Surrogate-model predictions for known or invented materials (not first-principles results)

Mo6WGa5 (space group No. 65)
functional: ML-r²SCAN
plasma frequency: 4.2 eV

Ca2PdPt3Si4 (space group P-4m2)
functional: ML-r²SCAN
plasma frequency: 4.8 eV

GaMgZr (space group No. 189)
functional: ML-r²SCAN
plasma frequency: 2.2 eV

Cu3La2Si5 (space group No. 72)
functional: ML-r²SCAN
plasma frequency: 3.6 eV